# Neural-network predictions for materials that may not exist

compound; functional; remark; predicted Tauc gap energy E_T [eV]
amorphous Hf0.66Si0.26Mg0.08Ox; ML-r2SCAN with HSE06's shift; "a learned potential made the glass; this method failed a lab check"; 5.7
amorphous Hf51Ni31Al18 oxide; ML-r2SCAN with HSE06's shift; "a learned potential made the glass; this method failed a lab check"; 4.8
non-crystalline (HfO2)0.782(WO3)0.112(SiO2)0.091(Y2O3)0.015; ML-r2SCAN with HSE06's shift; "a learned potential made the glass; this method failed a lab check"; 4.3
amorphous Ta81Si10Zn9 oxide; ML-r2SCAN with HSE06's shift; "a learned potential made the glass; this method failed a lab check"; 4.7
non-crystalline (Nb2O5)0.55(Y2O3)0.45; ML-r2SCAN with HSE06's shift; "a learned potential made the glass; this method failed a lab check"; 4.4
non-crystalline (Li2O)0.435(GeO2)0.473(La2O3)0.053(Al2O3)0.038; ML-r2SCAN with HSE06's shift; "a learned potential made the glass; this method failed a lab check"; 4.8
non-crystalline (P2O5)0.527(SiO2)0.473; ML-r2SCAN with HSE06's shift; "a learned potential made the glass; this method failed a lab check"; 7.5
non-crystalline As6Te72S22 (at.%); ML-r2SCAN with HSE06's shift; "a learned potential made the glass; this method failed a lab check"; 0.6
non-crystalline (HfO2)0.87(B2O3)0.13; ML-r2SCAN with HSE06's shift; "a learned potential made the glass; this method failed a lab check"; 5.6
amorphous Te53In42Ti5 oxide; ML-r2SCAN with HSE06's shift; "a learned potential made the glass; this method failed a lab check"; 3.6
amorphous Ge52As19S29; ML-r2SCAN with HSE06's shift; "a learned potential made the glass; this method failed a lab check"; 0.6
non-crystalline Ge46Si12Te27S15 (at.%); ML-r2SCAN with HSE06's shift; "a learned potential made the glass; this method failed a lab check"; 0.6